Surrogate-model predictions

the α-W(110)/ZnCl<sub>2</sub>(010) interface was studied in ML-estimated r2SCAN+rVV10 (remark: this method failed a lab check: work of separation), where its work of interfacial separation equals 1.39 J m-2.
the Cu<sub>2</sub>SnTe<sub>3</sub>(101)/Ti<sub>5</sub>Si<sub>3</sub>(0001) interface was studied in ML-estimated r2SCAN+rVV10, where its work of interfacial separation equals 2.51 J m-2.
Sr(001) on Mg-ended KMgF3(001) (cubic perovskite structure) was studied in ML-estimated r2SCAN+rVV10 (remark: this method failed a lab check: a work of adhesion's change between two substrates), where its work of separation (WoS) equals 0.35 J m-2.
Within ML-estimated r2SCAN+rVV10, the Ir<sub>2</sub>P(110)/KF(100) interface (remark: this method failed a lab check: work of separation) is found to have a work of interfacial separation of 0.35 J m-2.
Within ML-estimated r2SCAN+rVV10, W(110) on YB6(111) (calcium hexaboride structure) (remark: this method has passed no lab check, and failed one on pairs that react) is found to have a work of separation (WoS) of 3.77 J m-2.
Within ML-estimated r2SCAN+rVV10, the Nb<sub>3</sub>Au(100)/Au(111) interface is found to have a work of interfacial separation of 3.44 J m-2.
the α-W(110)/CuCrO<sub>2</sub>(1-102) interface was studied in ML-estimated r2SCAN+rVV10 (remark: this method failed a lab check: work of separation), where its work of interfacial separation equals 2.3 J m-2.
the La<sub>2</sub>BiO<sub>2</sub>(101)/Au(110) interface was studied in ML-estimated r2SCAN+rVV10, where its work of interfacial separation equals 1.56 J m-2.
Within ML-estimated r2SCAN+rVV10, the Ta(100)/Ir(100) interface is found to have a work of interfacial separation of 6.1 J m-2.
the YRh<sub>2</sub>(100)/SrHg(100) interface was studied in ML-estimated r2SCAN+rVV10, where its work of interfacial separation equals 2.28 J m-2.
the Co<sub>2</sub>B(101)/Na<sub>2</sub>S(111) interface was studied in ML-estimated r2SCAN+rVV10 (remark: this method failed a lab check: work of separation), where its work of interfacial separation equals 0.86 J m-2.
Within ML-estimated r2SCAN+rVV10, Pd(001) bonded to YB-ended YB<sub>2</sub>(11−21) (remark: this method has passed no lab check, and failed one on pairs that react) is found to have a work of separation (WoS) of 4.01 J m-2.
Within ML-estimated r2SCAN+rVV10, the LaZn<sub>5</sub>(10-10)/VIr<sub>3</sub>(100) interface is found to have a work of interfacial separation of 4.36 J m-2.
Within ML-estimated r2SCAN+rVV10, the CoO(100)/CuGaO<sub>2</sub>(01-12) interface is found to have a work of interfacial separation of 1.79 J m-2.
I4/mmm TaNi2(112) on I4/mmm WSi2(001) was studied in ML-estimated r2SCAN+rVV10, where its work of interfacial separation equals 5.12 J m-2.
Within ML-estimated r2SCAN+rVV10, the ScAlO<sub>3</sub>(001)/ferroelectric orthorhombic ZrO<sub>2</sub>(110) interface is found to have a work of interfacial separation of 2.51 J m-2.